Estimates for ideal, clean interfaces

Fd-3m SrPd2(100) on Fm-3m Co2MnGe(110) was studied in ML-predicted r2SCAN+rVV10, where its separation work equals 2.7 J/m2.
Within ML-predicted r2SCAN+rVV10, Ba2ZnAs2(010) [Ibam] with a ZnGeAs2(110) [I-42d] overlayer is found to have a separation work of 0.67 J/m2.
Sr4P2O(001) [I4/mmm] with a HfO2(110) [Fm-3m] overlayer was studied in ML-predicted r2SCAN+rVV10, where its separation work equals 0.85 J/m2.
Within ML-predicted r2SCAN+rVV10, NaCl(100) [Fm-3m] with a RuAl(100) [Pm-3m] overlayer (remark: this method failed a lab check: work of separation) is found to have a separation work of 0.88 J/m2.
CaI2(0001) [P-3m1] with a TiRu(110) [Pm-3m] overlayer was studied in ML-predicted r2SCAN+rVV10 (remark: this method failed a lab check: work of separation), where its separation work equals 0.31 J/m2.
PdS2(001) [Pbca] with a ZrGe2(010) [Cmcm] overlayer was studied in ML-predicted r2SCAN+rVV10 (remark: this method failed a lab check: work of separation), where its separation work equals 1.67 J/m2.
Nb3Sn(110) [Pm-3n] with a Cu(100) [Fm-3m] overlayer was studied in ML-predicted r2SCAN+rVV10, where its separation work equals 3.9 J/m2.
Within ML-predicted r2SCAN+rVV10, V8N(100) [P4_2/mnm] with an Ir3Ge7(100) [Im-3m] overlayer is found to have a separation work of 3.95 J/m2.